Properties predicted by machine learning (not simulated directly).

| compound | symmetry | case | functional | remark | result |
|---|---|---|---|---|---|
| In(101) on MoO2(100) (tugarinovite structure) | - | - | ML-r2SCAN+rVV10 | this method failed a lab check | interfacial work of separation 0.90 J/m2 |
| pyrochlore Gd2Ge2O7 | - | - | ML-DFT-r2SCAN | - | shear modulus 116 GPa |
| VNi2 on diamond(111) | - | - | ML-r2SCAN with HSE06 band edges | this method failed a lab check | n-SBH 4.08 eV |
| H-terminated diamond (110) with a ZrGa2 overlayer | - | - | ML-r2SCAN with HSE06 band edges | this method failed a lab check | n-SBH 4.90 eV |
| Ba4FeNbO8 | Cmmm | (001) surface | ML-r2SCAN+U+rVV10 | - | surface formation energy 0.86 J/m2 |
| amorphous SiO2–HfO2 dielectric stack incorporating a layer of C–Ho–O with cation fractions of 50% C and 50% Ho | - | - | ML-DFT-r2SCAN | a learned potential made the glass; this method failed a lab check; the HfO2 is largely crystalline | threshold-voltage change (ΔVTH) -0.381 V |
| Fe12SiSn2Ge | P4/mmm | - | ML-DFT-PBEsol | - | shear modulus 76 GPa |
| YWN2 | Pnma | (1 0 0)-oriented surface | ML-DFT-r2SCAN | - | WF 3.83 eV |
| KTa2F11 | Ibam | - | ML-DFT-r2SCAN | - | predicted band gap 6.33 eV |
| Ba2TiO4 | Pnma | O interstitial (O_{i}) | ML-DFT-HSE06 | further charges may be stable | ε(0/+) − Ev 0.73 eV |
| Se3Ge2 | R-3m | - | ML-DFT-r2SCAN | - | unscreened plasma frequency 3.76 eV |
| Mg16Al3In12Sn | Pmmm | - | ML-DFT-r2SCAN | - | K0 47.5 GPa |